## HfRh–GaN(000-1) interface
ML-r²SCAN results
interfacial energy: 0.49 J m⁻²